Machine-learning estimates, not calculations

According to surrogate r2SCAN+rVV10, I4/mmm SrGa4(112) on Fm-3m PbS(110) (remark: this method failed a lab check: work of separation) has an ideal work of separation (W_sep) of 0.9 J/m².

At the surrogate r2SCAN+rVV10 level, AgMg(110) on Ta-ended TaN(0001) (ε-TaN structure) (remark: this method has passed no lab check, and failed one on pairs that react) shows a separation work of 3.6 J/m².

According to surrogate r2SCAN+rVV10, P63/mmc C(0001) on Pm-3m Pd3Sn(111) has an ideal work of separation (W_sep) of 0.5 J/m².

At the surrogate r2SCAN+rVV10 level, the ThNi2(10-10)/Ti2N(110) interface shows an ideal work of separation (W_sep) of 5.2 J/m².

According to surrogate r2SCAN+rVV10, Ba(110) deposited on TaN-terminated ε-TaN-structured TaN(0001) (remark: this method has passed no lab check, and failed one on pairs that react) has a separation work of 2.6 J/m².

At the surrogate r2SCAN+rVV10 level, the TbHg(110)/cubic C(110) interface (remark: this method failed a lab check: work of separation) shows an ideal work of separation (W_sep) of 3.6 J/m².

According to surrogate r2SCAN+rVV10, Pm-3m HoRh(100) on P-3m1 Ac2O3(0001) (remark: this method failed a lab check: work of separation) has an ideal work of separation (W_sep) of 1.7 J/m².

At the surrogate r2SCAN+rVV10 level, the Nb3Si(110)/Ti(0001) interface shows an ideal work of separation (W_sep) of 4.4 J/m².

According to surrogate r2SCAN+rVV10, Cmcm ScGe(010) on R-3m AgScO2(0001) (remark: this method failed a lab check: work of separation) has an ideal work of separation (W_sep) of 1.7 J/m².

According to surrogate r2SCAN+rVV10, Pm-3m ScPt3(111) on P-3m1 TiSe2(0001) has an ideal work of separation (W_sep) of 1.4 J/m².

At the surrogate r2SCAN+rVV10 level, P4/mmm TaRu(110) on C2/m TaSb2(10-1) shows an ideal work of separation (W_sep) of 2.5 J/m².

According to surrogate r2SCAN+rVV10, the K(111)/KLaO2(0001) interface (remark: this method failed a lab check: work of separation) has an ideal work of separation (W_sep) of 0.4 J/m².